At room temperature the ML-estimated highest phonon frequency ω_max of CrIS is approximately 370 cm⁻¹.
At room temperature the ML-estimated highest phonon frequency ω_max of Hf0.08Zr0.92GeO4 [I41/amd] is approximately 880 cm⁻¹.
At room temperature the ML-estimated highest phonon frequency ω_max of ScAu12 is approximately 190 cm⁻¹.